These calculated values have been blurred a little, so none is exact

Formula  Space group  Case  Functional  Remark  Result
alpha-Al2O3  -  Cl on O's site next to a vacancy of O  approximate HSE06  -  +3/+2 ionization level above the VBM 3.8 eV
β-Ga2O3  C2/m  nearest-neighbour pair of S at a site normally held by O and the Ge_Ga substitutional defect  approximate HSE06  -  binding energy (attraction positive) for Ge_Ga(+1) + S_O(0) → Ge_Ga–S_O(+1) 0.03 eV
GaAs  F-43m  Sc hopping via vacancies, zinc-blende, on Ga's site, paired with a vacancy of Ga, charge -3  approximate r2SCAN  -  migration energy (in all three dimensions) 2.69 eV
monoclinic HfO2  -  nearest-neighbor pair of carbon at an oxygen site and barium replacing a hafnium atom  approximate HSE06  the host may rearrange around Ba_Hf–C_O(+6); Ba_Hf–C_O(+6) may not be converged; the host may rearrange around Ba_Hf–C_O(+4); Ba_Hf–C_O(+4) may not be converged  thermodynamic +6/+4 level above the valence band 0.64 eV
monoclinic ZrO2  -  complex of one Si atom in place of a host Zr atom and Nb on the Zr sublattice at nearest-neighbour separation  approximate HSE06  -  energy gain upon Nb_Zr(+1) + Si_Zr(0) → Nb_Zr–Si_Zr(+1) 0.43 eV
HfZrO4  Pc  Si substituting for Hf next to one Si atom in place of a host Hf atom, an ordered alloy  approximate HSE06  the host may rearrange around Si_Hf–Si_Hf(+2)  +2/+1 level, VBM-referenced 0.47 eV
silicon  -  Ge substituting for Si with substitutional N on the Si site as its nearest neighbour  approximate HSE06  -  binding energy for Ge_Si(0) + N_Si(+1) → Ge_Si–N_Si(+1) 0.24 eV
3C-SiC  F-43m  C on the Si sublattice in the first coordination shell of B occupying one Si site  approximate HSE06  -  +1/0 charge-state transition energy above the VBM 0.39 eV